Machine-learning estimates, not calculations

Calculations on Si on N's site next to interstitial Li in wurtzite GaN with ML-predicted HSE06 yield an energy gain upon Si_N(-1) + Li_i(+1) → Si_N–Li_i(0) of 0.75 eV.